Estimates from a network trained on simulations for possibly hypothetical materials:

Formula & Theory & Φ$_{Bn}$ [eV] \\
\hline
nickel monoaluminide (110)/strontium orthotitanate (001) (K2NiF4 structure) interface & ML-r²SCAN+rVV10 with HSE06 band edges & 0.1 \\